Output of a DFT surrogate

ML-r²SCAN run on KTa(PO4)2 in C2/m finished: DOS effective mass md* of the conduction band = 3.4 m₀
ML-r²SCAN run on Na₂RuTeO₆ in R3, at a temperature of 300 K finished: κ_lat = 5.4 W/(m·K)
ML-r²SCAN run on MnMo₃Ni₂ in P-3m1 finished: elastic tensor component C11 = 375 GPa
ML-r²SCAN run on PdPt₂Ga₂ in C2/c finished: volume-normalized absorption cross section of a small nanosphere in water (400–700 nm) = 18.0 μm²/μm³
ML-r²SCAN run on InF₃(100) surface in Pnma finished: energy of occupied surface states above the valence band maximum = 1.32 eV
ML-r²SCAN+rVV10 run on C₂₀H₃₀F₆BaP in C2/m finished: net magnetic moment μ = 0.004 Bohr magnetons per atom
ML-r²SCAN+rVV10 run on KNaGa2Te2Se2 in C2/c finished: modulus of elasticity = 27.8 GPa
ML-r²SCAN run on CaBrF in P4/nmm finished: mn* parallel to the (001) plane = 0.57 m₀